# Surrogate-model predictions for possibly hypothetical materials

We ran ML-r²SCAN on LaScF6 (P-1) and found that its elastic tensor component C12 is 45 GPa.
We ran ML-r2SCAN+rVV10 on Sb8S9 (R-3m) and found that its elastic tensor component C12 is 30 GPa.
When Ta2Co2TeSeO12 (I-4) is calculated with ML-r2SCAN+U, the elastic tensor component C12 is 93 GPa.
We ran ML-r²SCAN on In2RuH6 (Fm-3m) and found that its elastic tensor component C12 is 37 GPa.
We ran ML-r²SCAN on Ti3MoC (C2/m) and found that its elastic tensor component C12 is 120 GPa.
We ran ML-r²SCAN on YTiSi (I41md) and found that its elastic tensor component C12 is 66 GPa.
We ran ML-r2SCAN+rVV10 on Cu3GeTe4 (I-42m) and found that its elastic tensor component C12 is 52 GPa.
We ran ML-r²SCAN on Y3CBi (Cmmm) and found that its elastic tensor component C12 is 35 GPa.
When MgPd9Al2 (P4/mmm) is calculated with ML-r²SCAN, the elastic tensor component C12 is 155 GPa.
We ran ML-r²SCAN on V2Cr13Ga4Ir2Pt2 (Pm) and found that its elastic tensor component C12 is 69 GPa.
We ran ML-r²SCAN on ScTa3B4 (Pm) and found that its elastic tensor component C12 is 123 GPa.
When Er3MgO (Pm-3m) is calculated with ML-r²SCAN, the elastic tensor component C12 is 45 GPa.